Surrogate-model predictions for possibly hypothetical materials (not first-principles results):

NbN(100)/PtTe2 monolayer was studied in ML-r2SCAN+rVV10, where its Wad (unrelaxed) equals 1.3 J m⁻².

Within ML-r2SCAN+rVV10, monolayer PdS2 on Ga(010) is found to have a Wad (unrelaxed) of 1.3 J m⁻².

monolayer PdS2 on TiC(100) was studied in ML-r2SCAN+rVV10, where its Wad (unrelaxed) equals 0.6 J m⁻².

Pt3Sn(111)/GaSe monolayer was studied in ML-r2SCAN+rVV10, where its Wad (unrelaxed) equals 0.6 J m⁻².

CoSi2(110)/BiOCl monolayer was studied in ML-r2SCAN+rVV10, where its Wad (unrelaxed) equals 0.3 J m⁻².

Within ML-r2SCAN+rVV10, VS2/PbI2 monolayer is found to have a Wad (unrelaxed) of 0.2 J m⁻².

Within ML-r2SCAN+rVV10, 1T-TaS2/PtTe2 monolayer is found to have a Wad (unrelaxed) of 0.3 J m⁻².

Sn(101)/BiOI monolayer was studied in ML-r2SCAN+rVV10, where its Wad (unrelaxed) equals 0.3 J m⁻².

Within ML-r2SCAN+rVV10, Zn(10-10)/Bi2Se3 monolayer is found to have a Wad (unrelaxed) of 0.4 J m⁻².

Within ML-r2SCAN+rVV10, Ti2CCl2/PbI2 monolayer is found to have a Wad (unrelaxed) of 0.2 J m⁻².

Within ML-r2SCAN+rVV10, Sn(100)/SnO monolayer is found to have a Wad (unrelaxed) of 0.4 J m⁻².

Within ML-r2SCAN+rVV10, Os(0001)/MoSi2N4 monolayer is found to have a Wad (unrelaxed) of 0.4 J m⁻².

NiSi2(111)/PbI2 monolayer was studied in ML-r2SCAN+rVV10, where its Wad (unrelaxed) equals 0.2 J m⁻².

Within ML-r2SCAN+rVV10, monolayer ZrS3 on Cu(111) is found to have a Wad (unrelaxed) of 1.5 J m⁻².

Within ML-r2SCAN+rVV10, VSe2/α-In2Se3 monolayer (octahedral In down) is found to have a Wad (unrelaxed) of 0.2 J m⁻².

Within ML-r2SCAN+rVV10, VTe2/arsenene monolayer is found to have a Wad (unrelaxed) of 0.3 J m⁻².